# Values estimated by a neural network for known or invented materials

1. orthorhombic Sr3Te2Zn3 (space group Cmcm): ML-r2SCAN plasma energy ħω_p 2.32 eV
2. BaTeO4 (space group Pbcn), (110) surface: ML-r2SCAN surface energy per unit area 0.57 J/m^2
3. rhombohedral strontium orthoborate (space group R-3c), H_{i} center: an ML model of the study of a defect (r2SCAN, against HSE06's band edges) (remark: further charges may be stable) defect formation energy (DFE) with EF at the center of the band gap, under defect-favoring growth conditions 1.68 eV
4. orthorhombic UPdRbS3 (space group Cmcm): ML-r2SCAN and r2SCAN+rVV10 εs 14.9
5. P6/mmm YCo5(0001) on P63/mmc K3P(0001): ML-r2SCAN+rVV10 with HSE06 band edges (remark: this method failed a lab check) Schottky barrier height for electrons 0.05 eV
6. bilayer HgCdAsBr: ML-r2SCAN+rVV10 (remark: this method failed a lab check) interfacial work of separation 0.356 J/m^2
7. Sc2Fe4Sn2Ge3 (space group Fm-3m): ML-r2SCAN plasma energy ħω_p 1.90 eV
8. BaO-terminated BaTiO3 (001) (cubic perovskite type)–Ta (110) interface: ML-r2SCAN+rVV10 (remark: this method failed a lab check) ideal work of separation (W_sep) 1.21 J/m^2
9. NiZn/AlGaN2 (000-1) metal-semiconductor junction: ML-r2SCAN with HSE06 band edges (remark: this method failed a lab check) Schottky barrier height for electrons 2.40 eV
10. N in Cu at 900 K: ML-r2SCAN Gibbs energy of GB segregation -0.56 eV
11. TaSi2 on diamond(001): ML-r2SCAN γ_int 4.44 J/m^2
12. Y24Sc14Ga2Si7Sb (space group P3): ML-r2SCAN formation energy per atom -0.42 eV atom⁻¹